Approximate values from a learned model for known or invented materials (not first-principles results).

Within ML-r2SCAN+rVV10 with HSE06 band edges, 1L MoTe₂ supported on Mo(110) (remark: this method failed a lab check) is found to have a Φ_Bn of 0.65 eV.

A dilute solid solution of hafnium in Ir (space group Fm3̄m) was studied in ML-DFT (r2SCAN), where its dissolution energy from the elemental solute equals -2.50 eV.